Ga4TiO8 (space group #12), Ni_Ga defect, in the growth that favours it most / ML-r²SCAN with HSE06 band edges (remark: further charges may be stable) / energy of defect formation with the Fermi level at the gap centre: 0.81 eV
columbite CaNb2O6, neutral V_O defect, O-rich / ML-DFT (r2SCAN) / energy of formation: 5.89 eV
Amm2 BaTiO3(100) on Ia-3 Sc2O3(110) / ML-r²SCAN+rVV10 (remark: this method failed a lab check) / work of separation: 2.07 J/m2
AlN0.8125Sb0.1875/Al0.3125Ga0.6875Sb on InP(001) / ML-HSE06 + spin-orbit coupling (remark: this method failed a lab check) / band offset CBM(Al0.3125Ga0.6875Sb) − CBM(AlN0.8125Sb0.1875): 0.14 eV
monolayer arsenene on TiTe2 / ML-r²SCAN+rVV10 / unrelaxed W_sep: 0.25 J/m2
crystalline NbTiN2 on amorphous HfO2 / ML-DFT (r2SCAN) (remark: a learned potential made the glass) / rigid work of separation: 1.86 J/m2
InSbO4 (space group #14), Ni_In defect / ML-hybrid DFT (HSE06) (remark: further charges may be stable) / (0/−) thermodynamic transition level above the valence band edge: 1.17 eV
Ca3SeS2 (space group P63mc) / ML-r²SCAN+rVV10 / heat of formation: -2.30 eV/atom
Pbcn FeAl3Si2(001) on Fm-3m MnS(100) / ML-r²SCAN+rVV10 (remark: this method failed a lab check) / work of separation: 1.40 J/m2
ZrZn2 on AlGaN2(000-1) / ML-r²SCAN with HSE06 band edges (remark: this method failed a lab check) / n-type Schottky barrier: 1.84 eV
Cs2Mg4AlGaS8 (space group #2) / ML-DFT (r2SCAN) / average LTC at 300 K excluding isotope scattering, from r2SCAN Boltzmann transport calculations: 0.89 W/(m·K)
SrSnO3(010) [Pnma] covered by NiO(100) [Fm-3m] / ML-r²SCAN+rVV10 with HSE06 band edges / band offset VBM(NiO) − VBM(SrSnO3): 0.99 eV